Approximate values: calculated results with some random noise added.

For Bi replacing N at the interface between In₀.₂₅Ga₀.₇₅N and the GaN(0001) substrate (2.85×10¹⁴ per cm²), the dopant energy in bulk In₀.₂₅Ga₀.₇₅N relative to bulk GaN at the approximate r²SCAN level of theory is about -0.56 eV.
Property: partition energy ΔE_part (GaP − Si); system: interstitial sodium at the interface of GaP grown on (001)-oriented silicon (1.69×10¹⁴ per cm²); approximate HSE06 value: 0.23 eV.
If you need the dopant energy in bulk In₀.₅Ga₀.₅As relative to bulk InP for Be substituting for Ga or In at the In₀.₅Ga₀.₅As/InP(001) interface (1.43×10¹⁴ per cm²), approximate r²SCAN gives -0.15 eV.
We consider the copper interstitial at the interface between In₀.₂₅Ga₀.₇₅As and the GaAs(001) substrate (1.56×10¹⁴ per cm²), for which the approximate r²SCAN dopant energy in bulk In₀.₂₅Ga₀.₇₅As relative to bulk GaAs is -0.24 eV.
When the chlorine interstitial at the interface between In₀.₅Al₀.₅P and the In₀.₅Ga₀.₅P(001) substrate (1.55×10¹⁴ per cm²) is treated with approximate HSE06, the dopant energy in bulk In₀.₅Al₀.₅P relative to bulk In₀.₅Ga₀.₅P is -0.15 eV.
When Se substituting for Ge or Si at the Ge/Si(110) heterointerface (1.59×10¹⁴ per cm²) is treated with approximate r²SCAN, the partitioning energy (bulk Ge minus bulk Si) is about -0.11 eV.
For Sn substituting for Al or Ga at the AlAs/GaAs(001) interface (1.56×10¹⁴ per cm²), we find the approximate HSE06 dopant energy in bulk AlAs relative to bulk GaAs to be -0.12 eV.
Estimated partition energy ΔE (in Si − in Si₀.₇₅Ge₀.₂₅) for Bi substituting for Ge or Si at the Si/Si₀.₇₅Ge₀.₂₅(001) interface (1.66×10¹⁴ per cm²) (remark: the alloy is an ordered stand-in) (approximate r²SCAN): 0.08 eV.
Based on approximate r²SCAN, the partition energy ΔE_part (Si₀.₅Ge₀.₅ − Si) for tellurium occupying Ge or Si lattice sites at the interface of Si₀.₅Ge₀.₅ on (001)-oriented silicon (1.69×10¹⁴ per cm²) (remark: the alloy is an ordered stand-in) is estimated at 0.05 eV.
The approximate HSE06 partitioning energy (bulk Ge minus bulk Si) for interstitial Br at the Ge/Si(111) interface (1.95×10¹⁴ per cm²) (remark: another sort of site lies lower) is -0.51 eV.
With exchange and correlation described by approximate r²SCAN, the partition energy ΔE (in Ge − in Si₀.₂₅Ge₀.₇₅) for P_Ge or P_Si at the Ge/Si₀.₂₅Ge₀.₇₅(001) heterointerface (1.59×10¹⁴ per cm²) (remark: the alloy is an ordered stand-in) is 0.12 eV.
This section concerns Pb substituting for Ge or Si at the Si/Si₀.₇₅Ge₀.₂₅(001) interface (1.66×10¹⁴ per cm²) (remark: the alloy is an ordered stand-in), whose partition energy ΔE (in Si − in Si₀.₇₅Ge₀.₂₅) in approximate r²SCAN is 0.02 eV.
Using approximate HSE06, we find that the partitioning energy (bulk Ge minus bulk Si) for Sb substituting for Ge or Si at the Ge/Si(001) heterointerface (1.69×10¹⁴ per cm²) is 0.2 eV.
Entry for carbon occupying Ge or Si lattice sites at the interface of Si₀.₅Ge₀.₅ on (001)-oriented silicon (1.69×10¹⁴ per cm²) (remark: the alloy is an ordered stand-in): approximate r²SCAN partition energy ΔE_part (Si₀.₅Ge₀.₅ − Si) = 0.08 eV.
We consider interstitial hydrogen at the interface of Si₀.₅Ge₀.₅ grown on (111)-oriented silicon (1.95×10¹⁴ per cm²) (remark: the alloy is an ordered stand-in), for which the approximate HSE06 partition energy ΔE_part (Si₀.₅Ge₀.₅ − Si) is -0.03 eV.
